Estimates, from a fitted model

For each compound: ML-estimated electronic dielectric constant; ML-estimated bulk modulus K [GPa]; ML-estimated Debye characteristic temperature [K]; ML-estimated thermal conductivity [W/(m K)]; ML-estimated formation enthalpy [eV/atom]
MnGe2Te4 = 20.1 33.3 176 1.2 -0.26
Na6Eu3Zn6As8 = 10.1 39.1 242 1.7 -0.73
RbAl(MoO4)2 = 3.11 29.5 310 2.6 -2.36
Bi6NiGe2S14 = 10.6 40.1 213 0.66 -0.37
Si2Pd3I14 = 5.8 10.0 105 0.8 -0.31
Ba2ZnAsP = 8.8 41.3 226 1.1 -1.05
Gd2MgO4 = 4.07 134 441 3.1 -3.56
Pb0.7Sn0.3Te = 37.2 40.8 178 1.8 -0.35
LaGe3P5 = 13.1 61 337 2.6 -0.46
BaFe2B2O7 = 3.75 90 409 4.6 -2.43
Mg6SiGe4 = 14.8 56 400 5.3 -0.25
NaAlS2 = 3.83 34.1 315 3.2 -1.47
LiYbP = 9.5 56 319 3.2 -1.19
MgZrO3 = 3.85 161 624 7.3 -3.52
MoO1.8Sr0.2 = 7.4 176 489 4.0 -2.16
cesium magnesium fluoride (CsMgF3) = 2.07 44.4 324 2.3 -3.56